Surrogate-model predictions

Crystal; Functional; Remark; Result
NiSb2(010) on top of PtCoO2(0001); surrogate r2SCAN+rVV10; -; work per unit area to separate the interface into two free surfaces 3.47 J m-2
K3Sb(10-10) on top of MgCl2(0001); surrogate r2SCAN+rVV10; -; work per unit area to separate the interface into two free surfaces 0.17 J m-2
Pm-3m ZrRu(100) on Fm-3m CaS(100); surrogate r2SCAN+rVV10; this method failed a lab check: work of separation; work per unit area to separate the interface into two free surfaces 1.71 J m-2
LiZn(100) on top of TaC(100); surrogate r2SCAN+rVV10; -; work per unit area to separate the interface into two free surfaces 2.22 J m-2
Fm-3m Pd(100) on Cmce Ga(111); surrogate r2SCAN+rVV10; -; work per unit area to separate the interface into two free surfaces 4.18 J m-2
SrMg(111) on top of Ru5Si3(010); surrogate r2SCAN+rVV10; -; work per unit area to separate the interface into two free surfaces 2.75 J m-2
TmMg(100) on top of MgGeO3(110); surrogate r2SCAN+rVV10; this method failed a lab check: work of separation; work per unit area to separate the interface into two free surfaces 2.14 J m-2
Zn(0001) on Sr-ended SrHfO3(010) (orthorhombic perovskite structure); surrogate r2SCAN+rVV10; this method failed a lab check: a work of adhesion's change between two substrates; reversible work per unit area to separate the interface into two free surfaces 0.94 J m-2
SrTl(111) on top of Ag(110); surrogate r2SCAN+rVV10; -; work per unit area to separate the interface into two free surfaces 1.64 J m-2
BaO2(001) on top of SiS2(010); surrogate r2SCAN+rVV10; -; work per unit area to separate the interface into two free surfaces 0.32 J m-2
Mo2N(001) on top of LaSn3(100); surrogate r2SCAN+rVV10; -; work per unit area to separate the interface into two free surfaces 2.17 J m-2
TiC(100) on top of KErTe2(10-14); surrogate r2SCAN+rVV10; this method failed a lab check: work of separation; work per unit area to separate the interface into two free surfaces 0.66 J m-2
ZrB12(100) on top of Ta(100); surrogate r2SCAN+rVV10; -; work per unit area to separate the interface into two free surfaces 5.49 J m-2
BP(110) on top of CsS(101); surrogate r2SCAN+rVV10; -; work per unit area to separate the interface into two free surfaces 0.35 J m-2
P21212 Pd7Se4(110) on P63/mmc PtSn(10-10); surrogate r2SCAN+rVV10; -; work per unit area to separate the interface into two free surfaces 2 J m-2
La(001) in contact with ζ-Fe2N-type V2C(110); surrogate r2SCAN+rVV10; this method has passed no lab check, and failed one on pairs that react; reversible work per unit area to separate the interface into two free surfaces 3.04 J m-2
P63/mmc RhTe(10-10) on Fm-3m GeTe(110); surrogate r2SCAN+rVV10; this method failed a lab check: work of separation; work per unit area to separate the interface into two free surfaces 0.85 J m-2
P63/mmc Tb(10-11) on Im-3m V(100); surrogate r2SCAN+rVV10; -; work per unit area to separate the interface into two free surfaces 2.9 J m-2
LaPd3(111) on top of TiGe2(010); surrogate r2SCAN+rVV10; -; work per unit area to separate the interface into two free surfaces 2.29 J m-2
YSi(001) on top of rhombohedral MoS2(0001); surrogate r2SCAN+rVV10; this method failed a lab check: work of separation; work per unit area to separate the interface into two free surfaces 0.9 J m-2
MgRh2O4(110) on top of Ca2Ga2O5(010); surrogate r2SCAN+rVV10; -; work per unit area to separate the interface into two free surfaces 1.73 J m-2
tetragonal ZrO2(001) on top of NaHoS2(10-14); surrogate r2SCAN+rVV10; -; work per unit area to separate the interface into two free surfaces 0.69 J m-2
P-3m1 Ag2F(10-10) on P-421c Pd4Se(100); surrogate r2SCAN+rVV10; -; work per unit area to separate the interface into two free surfaces 2.01 J m-2
Fd-3m LiGa(110) on Pm-3m Ba3SnO(110); surrogate r2SCAN+rVV10; -; work per unit area to separate the interface into two free surfaces 0.8 J m-2